Machine-learning estimates (not simulated directly):

Q: What does an ML model of the study of adsorption in HSE06+D4 (starting from r2SCAN's structures) give for a (010) slab of Co2 Mn1 Sn3 [Cmmm, #65]?
A: The E_ads(F) from HSE06+D4 is -0.8 eV.

Task: estimate the ML-RPBE result for the (001) surface of TmIn6Ni2B2C3 [I4/mmm].
Answer: Ead of O using RPBE 0.6 eV

Q: What does ML-RPBE give for a (100) slab of Mn2 S4 Zn1 [Fd-3m, #227]?
A: The *OH adsorption energy ΔE from RPBE is 0.6 eV.

Q: What does ML-RPBE give for a (001) slab of Al1 Li1 Si1 [P4/nmm, #129]?
A: The Ead of O using RPBE is -0.6 eV.

Task: estimate the ML-r2SCAN result for a (001) slab of Ag2 Nb3 [I4/mmm, #139].
Answer: S adsorption energy (r2SCAN) -1.2 eV

Q: What does ML-r2SCAN give for the (112) surface of Sr2Pt4AgSn3 [P-4m2]?
A: The r2SCAN-calculated adsorption energy E_ads for NH3 is -0.9 eV.

Q: What does ML-r2SCAN give for the (10-12) surface of Na6Zr4Si5C3N6 [P-6m2]?
A: The S adsorption energy (r2SCAN) is -2.6 eV.

Task: estimate the ML-RPBE result for a (100) slab of Ag3 Ir1 [P4_2/mnm, #136].
Answer: Ead of S using RPBE -0.9 eV

Q: What does an ML model of the study of adsorption in HSE06 (starting from r2SCAN+rVV10's structures) give for the (112) surface of BaFeAsO [P4/nmm]?
A: The E_ads(S) from HSE06 is -0.9 eV.

Task: estimate the ML-RPBE result for a (0001) slab of Sc7 Si8 Sr1 Te24 [R3, #146].
Answer: *COOH adsorption energy ΔE from RPBE 0.2 eV

Q: What does ML-r2SCAN give for a (113) slab of Mg1 Ni1 [P4/mmm, #123]?
A: The r2SCAN-calculated adsorption energy E_ads for CO is -2.2 eV.

Task: estimate the ML model of the study of adsorption in HSE06 (starting from r2SCAN's structures) result for the (131) surface of Ta6CN5 [C2/m].
Answer: E_ads(O) from HSE06 -1.1 eV